# Learned estimates of DFT results for possibly hypothetical materials

| Formula | Symmetry | Theory | Electron DOS effective mass [m₀] |
|---|---|---|---|
| TaSb2O3F9 | P-1, no. 2 | ML-r2SCAN+rVV10 | 1.02 |
| Rb2P2F | C2/m, no. 12 | ML-r2SCAN | 1.71 |
| LiBaUO4 | I4_1/a, no. 88 | ML-r2SCAN+U | 7.5 |
| Cs2Al6Sn3TeO19 | Amm2, no. 38 | ML-r2SCAN | 0.48 |
| Ba2Y3Si2O8F5 | Pba2, no. 32 | ML-r2SCAN | 0.55 |
| TlFeTe2 | I-42d, no. 122 | ML-r2SCAN+rVV10 | 3.1 |
| beryllium silicon nitride | Pna2_1, no. 33 | ML-r2SCAN | 0.76 |
| C14H10Br2P2 | P2_1/c, no. 14 | ML-r2SCAN+rVV10 | 4.6 |
| Mg3TiO2(BO3)2 | Pmc21 | ML-r2SCAN | 9.6 |
| SrCa2ZnF8 | Pmmm, no. 47 | ML-r2SCAN | 0.58 |
| C4H10N3S5P | P-1 | ML-r2SCAN+rVV10 | 4.6 |
| Fr2Cs3Mg8Br21 | Immm, no. 71 | ML-r2SCAN+rVV10 | 0.33 |